* BiRb(101) surface in P2_12_12_1: ML-r2SCAN+rVV10 ionization energy 2.3 eV
* ReTcSnW4Se8 in P-1: ML-r2SCAN+rVV10 (remark: without LO-TO splitting) highest zone-center phonon 302 cm⁻¹
* amorphous Hf57Zr17Sc13Zn13 oxide: ML-r2SCAN with HSE06's shift (remark: a learned potential made the glass; this method failed a lab check) predicted Tauc gap 5.3 eV
* C (100) (Fd-3m)/CuGaS2 (110) (I-42d) interface, fit 2: ML-r2SCAN+rVV10 with HSE06 band edges valence offset (film less substrate) 0.1 eV
* O3PrV in P2_1/c: ML-HSE06 (remark: 4f levels left out) predicted band gap 2.7 eV
* Al2As2CaO7 in R32: ML-r2SCAN electron effective mass 1.5 electron masses
* cubic F6MnRb2: ML-r2SCAN+U and HSE06 electronic permittivity 2.1
* Ca2Rh7 in R-3m, Vac_Rh^{0}, Rh-rich: ML-r2SCAN formation energy 0.9 eV
* Pt (001) in contact with ZnWO4 (010): ML-r2SCAN+rVV10 (remark: this method failed a lab check) work of separation 0.9 J/m²
* AuGdLa2O6 in P-1: ML-r2SCAN hole mass 2.4 m_e
* In0.8125Al0.1875P/In0.9375Al0.0625As0.125P0.875 on GaSb(001): ML-HSE06 with spin–orbit coupling (remark: this method failed a lab check) electron barrier from the first layer into the second -0.2 eV
* CrIr6Ni in P4/mmm: ML-r2SCAN plasma frequency 5.9 eV
* Pd5PtY4 in C2/m: ML-r2SCAN plasma frequency 3.4 eV
* LiSm2Te5Y(11-1) surface in P2/c: ML-r2SCAN surface energy 0.4 J/m²
* Sr5Al2Sb6 in Pnma, Ga on Sb's site: ML-r2SCAN+rVV10 with HSE06 band edges (remark: further charges may be stable) transition level above valence band (0/-1) 0.4 eV
* GaN6Ta6 in Pm-3m: ML-r2SCAN bulk modulus 322 GPa
* La12Zn4PtAu in P-1, (1-10) surface: ML-r2SCAN surface energy 0.8 J/m²
* Ge2Sb2Te7 in P2_1/c: ML-HSE06 predicted band gap 0.8 eV
* LaAlO3–PbSnO3 heterointerface on a (001) KTaO3 substrate: an ML model of a dielectric-dependent hybrid with spin–orbit coupling (remark: this method failed a lab check) hole barrier from the first layer into the second -0.4 eV
* amorphous Si83Y14Sc3 oxynitride with 38% N: ML-r2SCAN (remark: a learned potential made the glass) predicted gap with tail states 3.4 eV
* CdCsDyS3 in Cmcm, Vac_Cs: ML-DD-RSH-CAM (remark: further charges may be stable; 4f levels left out) transition level above valence band (0/-1) 0.7 eV
* double-layer TaRhTe4: ML-r2SCAN+rVV10 (remark: this method failed a lab check) work of separation 0.36 J/m²
* Co5MgSb2(110) surface in Immm: ML-r2SCAN adsorption energy of H by r2SCAN -0.7 eV
* Y2Cu3 in Cmcm, (111) surface: an ML model of the study of adsorption in HSE06+D4 (starting from r2SCAN's structures) adsorption energy of H by HSE06+D4 -0.9 eV
* CdS (10-10) (P6_3mc)/AlSb (111)B (F-43m) interface: ML-r2SCAN+rVV10 (remark: this method failed a lab check) work of separation 0.9 J/m²
* Ca9O2Sn3 in P-3m1: ML-r2SCAN hole mass 0.4 m_e
* Sn in I4_1/amd, dilute limit of Zn doping: ML-r2SCAN heat of solution from its element 0.4 eV
* 1L-SnO on a TaS2 electrode: ML-r2SCAN+rVV10 unrelaxed work of separation 0.3 J/m²
* AuInMgSc in F-43m: ML-r2SCAN predicted band gap 0.0 eV
* B8Rh3W4 in I4/m: ML-r2SCAN bulk modulus 319 GPa
* AlCr5V6 in Immm: ML-r2SCAN formation energy 0.0 eV per atom
* a-As6Ge78Si16: an ML model of a learned potential density 4.7 g/cm³